These calculated values have been blurred a little, so none is exact

approximate HSE06 predicts that a nearest-neighbor pair of Cl on the O site and C substituting for O in β-Ga2O3 (remark: C_O–Cl_O(+5) may not be converged; the host may rearrange around C_O–Cl_O(+5); C_O(+5) may not be converged) has a complex binding energy with E_F at the host's own trapped hole's level of -1.48 eV.
approximate HSE06 gives the La_Zr substitutional defect next to W on the Hf sublattice in HfZrO4 (Pc) (an ordered alloy) a binding energy of the pair in charge state +2 of 0.23 eV.
approximate HSE06 gives the F_C-V_C pair in 4H-SiC a binding energy of the complex formed via F_C(+1) + v_C(-1) → F_C–v_C(0) of 1.96 eV.
approximate HSE06 gives mobile interstitial Mn, q = +1 in C (diamond-cubic) a migration barrier (in all three dimensions) of 2.18 eV.